Sc$_2$OsAl intermetallic (P4/mmm, No. 123), Al–Os antisite pair, charge: 0; ML-r²SCAN; swap energy ΔE$_{swap}$ for two nearby atoms: 0.9 eV
Pr$_3$Bi$_2$ intermetallic (P-3m1, No. 164), Bi–Pr antisite pair, charge: 0; ML-r2SCAN+rVV10; swap energy ΔE$_{swap}$ for two nearby atoms: 4.0 eV
scandium cobalt platinum phosphide Sc$_3$CoPt$_3$P$_2$ (P-62m, No. 189), Pt–P antisite pair, charge: 0; ML-r²SCAN; swap energy ΔE$_{swap}$ for two nearby atoms: 1.8 eV
beryllium vanadium oxide Be$_3$VO$_4$ (Cmmm, No. 65), Be–V antisite pair, charge: 0; ML-r2SCAN+U; swap energy ΔE$_{swap}$ for two nearby atoms: 0.3 eV
La$_2$SiO$_3$S$_2$ (I4/m, No. 87), S–La antisite pair, charge: 0; ML-r2SCAN+U; swap energy ΔE$_{swap}$ for two nearby atoms: 7.2 eV
strontium lanthanum oxide Sr$_2$La$_2$O$_5$ (Pnma, No. 62), La–Sr antisite pair, charge: 0; ML-r²SCAN; swap energy ΔE$_{swap}$ for two nearby atoms: 0.2 eV
Ca$_2$MgCuSn$_2$ intermetallic (P6$_3$mc, No. 186), Sn–Mg antisite pair, charge: 0; ML-r²SCAN; swap energy ΔE$_{swap}$ for two nearby atoms: 1.3 eV
ScPtIn intermetallic (P-62m, No. 189), In–Pt antisite pair, charge: 0; ML-r²SCAN; swap energy ΔE$_{swap}$ for two nearby atoms: 1.5 eV
tin sesquiselenide (P-3m1, No. 164), Sn–Se antisite pair, charge: 0; ML-r²SCAN; swap energy ΔE$_{swap}$ for two nearby atoms: 2.1 eV
KSi8As3 (P21/m), K and Si on each other's sites, charge: 0; ML-r²SCAN; swap energy ΔE$_{swap}$ for two nearby atoms: 3.5 eV
plumbic oxide (I4/mcm, No. 140), Pb–O antisite pair, charge: 0; ML-r2SCAN+rVV10; swap energy ΔE$_{swap}$ for two nearby atoms: 5.7 eV
Er$_2$Mn$_4$Nb$_3$Ru$_{15}$ intermetallic (P-3m1, No. 164), Nb–Ru antisite pair, charge: 0; ML-r²SCAN; swap energy ΔE$_{swap}$ for two nearby atoms: 0.1 eV